{"formula": "Na2GaO2(OH)", "sg": "Pnma", "case": "at T = 300 K", "xc": "ML-r2SCAN", "phonon frequency below which 90% of the heat is carried [cm-1]": 199}
{"formula": "CeHo3Ag6As2S14", "sg": "P-1", "case": "at T = 300 K", "xc": "ML-r2SCAN", "phonon frequency below which 90% of the heat is carried [cm-1]": 104}
{"formula": "Hf2PuS6", "sg": "C2/m", "case": "at T = 300 K", "xc": "ML-r²SCAN+rVV10", "phonon frequency below which 90% of the heat is carried [cm-1]": 88}
{"formula": "ordered Ga0.5Al0.5Te", "sg": "R3m", "case": "at T = 300 K", "xc": "ML-r²SCAN+rVV10", "phonon frequency below which 90% of the heat is carried [cm-1]": 81}